These calculated values have been blurred a little, so none is exact

compound, system, theory, result
m-HfO2, hafnium-site lutetium paired with hafnium-site titanium, approximate HSE06 hybrid DFT, E(2+/1+) - E_VBM 0.21 eV
Si, "hydrogen interstitial migration, q=-1", approximate r2SCAN meta-GGA, barrier to long-range migration in three dimensions 0.71 eV